Estimates from a network trained on simulations for known or invented materials.

[ML-r²SCAN] Tl4In2SeO12 (P6_3/m): glass limit of κ_lat = 0.9 W/m·K
[ML-r²SCAN] Sc4BeB3O2 (P-6m2) (remark: probably metallic, and in good metals electrons carry most of the heat): glass limit of κ_lat = 2.4 W/m·K
[ML-r²SCAN] Rb3Pd3Sb4 (I-43d) (remark: probably metallic, and in good metals electrons carry most of the heat): glass limit of κ_lat = 0.35 W/m·K
[ML-r²SCAN] Sr2CaZnF8 (C222_1): glass limit of κ_lat = 1.0 W/m·K
[ML-r²SCAN] ZrPdZn2 (Pmmn) (remark: probably metallic, and in good metals electrons carry most of the heat): glass limit of κ_lat = 0.80 W/m·K
[ML-r²SCAN+rVV10] Ca8BeHgTe5O5 (P2_1/m): glass limit of κ_lat = 0.67 W/m·K
[ML-r²SCAN] Mg5Zn4Al (P4/mmm) (remark: probably metallic, and in good metals electrons carry most of the heat): glass limit of κ_lat = 0.78 W/m·K
[ML-r²SCAN] Hf6Sn3C4 (P6_3/mmc) (remark: probably metallic, and in good metals electrons carry most of the heat): glass limit of κ_lat = 0.9 W/m·K
[ML-r²SCAN] CrNb4B6 (C2/m) (remark: probably metallic, and in good metals electrons carry most of the heat): glass limit of κ_lat = 2.3 W/m·K
[ML-r²SCAN+U] Ag2MoMnO4 (P2/m): glass limit of κ_lat = 1.0 W/m·K
[ML-r²SCAN] Zn3Ag8Sn16Pt (I4mm) (remark: probably metallic, and in good metals electrons carry most of the heat): glass limit of κ_lat = 0.41 W/m·K
[ML-r²SCAN+rVV10] CrNbSe4 (P3m1) (remark: probably metallic, and in good metals electrons carry most of the heat): glass limit of κ_lat = 0.52 W/m·K